Surrogate-model predictions

Within ML-estimated r²SCAN+rVV10, the hexagonal MoTe2 (0001)/RbCaF3 (100) interface is found to have a W_sep of 0.2 J m-2. Within ML-estimated r²SCAN+rVV10, the Au (100)/Pb2ZrTiO6 (110) [perovskite (100)] interface (remark: this method failed a lab check: work of separation) is found to have a W_sep of 1 J m-2. Pa-3 CuS2(100) on Pm-3m BaSnO3(110) was studied in ML-estimated r²SCAN+rVV10 (remark: this method failed a lab check: work of separation), where its W_sep equals 0.8 J m-2. Within ML-estimated r²SCAN+rVV10, the HfH2 (101)/Sr2Nb5O9 (001) interface is found to have a W_sep of 1.6 J m-2. Within ML-estimated r²SCAN+rVV10, the Pt2Si (112)/TiN (100) interface is found to have a W_sep of 1.8 J m-2. the TiAlN2 (001) [rock salt (100)]/Cu2CdSiTe4 (001) interface was studied in ML-estimated r²SCAN+rVV10 (remark: this method failed a lab check: work of separation), where its W_sep equals 1.1 J m-2. the ScAl3 (110)/Bi4Se3 (0001) interface was studied in ML-estimated r²SCAN+rVV10, where its W_sep equals 1.2 J m-2. Within ML-estimated r²SCAN+rVV10, the PtCoO2 (0001)/Ca3BiN (100) interface (remark: this method failed a lab check: work of separation) is found to have a W_sep of 2.9 J m-2.